ML-r2SCAN predicts that the Ba2SnGeN4 (010) surface (Pmn21) (from the bulk band edges) has an ionization energy of 2.26 eV. ML-HSE06 gives the Fe3AlO6 (11-20) surface (R-3) (from the bulk band edges) an ionization energy of 7.35 eV. ML-HSE06 predicts that the (51-1) surface of BaMgP2O7 (C2) (from the bulk band edges) has an ionization energy of 8.37 eV. ML-r²SCAN+rVV10 gives the SrCa5P4 (101) surface (C2/m) (from the bulk band edges) an ionization energy of 3.23 eV. ML-HSE06 gives the CsAs4O6Br (10-10) surface (P6/mmm) (from the bulk band edges) an ionization energy of 6.33 eV. ML-r2SCAN gives the RaMgH4 (101) surface (Pm) (from the bulk band edges) an ionization energy of 4.79 eV. ML-r2SCAN predicts that a (010)-oriented surface of BiBaO(AsO4) (P-1) (from the bulk band edges) has an ionization energy of 6.75 eV. ML-r2SCAN gives the Ac2Pd2O7 (100) surface (Pnma) (from the bulk band edges) an ionization energy of 5.35 eV. ML-HSE06 gives the ZnGa2S4 (100) surface (I-4) (from the bulk band edges) an ionization energy of 7.86 eV. ML-r²SCAN+rVV10 gives the (110) surface of C8H10Br2InN4O2 (C2/c) (from the bulk band edges) an ionization energy of 6.46 eV. ML-HSE06 gives the La2O2Te (112) surface (I4/mmm) (from the bulk band edges) an ionization energy of 4.26 eV. ML-HSE06 predicts that the Ba3Al4O9 (0001) surface (P-31c) (from the bulk band edges) has an ionization energy of 5.22 eV. ML-r2SCAN gives the C10H19N2O5P (1-10) surface (P-1) (from the bulk band edges) an ionization energy of 5.92 eV. ML-HSE06 gives the (110) surface of NaIO3 (Pna21) (from the bulk band edges) an ionization energy of 7.05 eV. ML-r²SCAN+rVV10 gives the (001) surface of RbPbBr3 (Pnma) (from the bulk band edges) an ionization energy of 6.38 eV. ML-HSE06 gives the Sr2Bi2O2S3 (10-1) surface (C2/m) (from the bulk band edges) an ionization energy of 4.93 eV. ML-r²SCAN+U predicts that the Ge3Sb4Cu6F6 (110) surface (I-43m) (from the bulk band edges) has an ionization energy of 5.15 eV. ML-HSE06 gives the Ba2CoNbO6 (111) surface (Fm-3m) (from the bulk band edges) an ionization energy of 5.43 eV. ML-HSE06 predicts that the Sr2FeGaO5 (001) surface (Pnma) (from the bulk band edges) has an ionization energy of 6.13 eV. ML-HSE06 predicts that the Be3GaN3 (100) surface (P4/mmm) (from the bulk band edges) has an ionization energy of 5.30 eV. ML-HSE06 predicts that a (001)-oriented surface of harmunite (CaFe2O4) (from the bulk band edges) has an ionization energy of 6.32 eV. ML-r2SCAN gives the (001) surface of GaF3 (Cmcm) (from the bulk band edges) an ionization energy of 11.62 eV. ML-HSE06 predicts that the (001) surface of Ba6SrLi3Pa3Sn2S19 (Pm) (from the bulk band edges) has an ionization energy of 4.59 eV. ML-HSE06 gives the (201) surface of RbInMo2P2O12 (C2/m) (from the bulk band edges) an ionization energy of 6.61 eV. ML-r²SCAN+U predicts that the Ca2Cu(SO4)2·4H2O (001) surface (P-1) (from the bulk band edges) has an ionization energy of 6.71 eV. ML-r²SCAN+rVV10 predicts that the Ca2SnTe3 (110) surface (I4/mmm) (from the bulk band edges) has an ionization energy of 4.03 eV. ML-r²SCAN+rVV10 gives the BaScCuTe3 (011) surface (Cmcm) (from the bulk band edges) an ionization energy of 4.82 eV. ML-r²SCAN+rVV10 predicts that the (100) surface of CsIO2 (Imm2) (from the bulk band edges) has an ionization energy of 5.06 eV. ML-r²SCAN+rVV10 gives the HfGeSe3 (11-20) surface (R-3) (from the bulk band edges) an ionization energy of 5.39 eV. ML-HSE06 gives the Pb2Ge3O8 (110) surface (C2/m) (from the bulk band edges) an ionization energy of 6.34 eV. ML-r2SCAN predicts that the PbGa4S7 (100) surface (Pmn21) (from the bulk band edges) has an ionization energy of 6.39 eV. ML-r2SCAN gives the (10-14) surface of NaSr3TaO6 (R-3c) (from the bulk band edges) an ionization energy of 3.94 eV.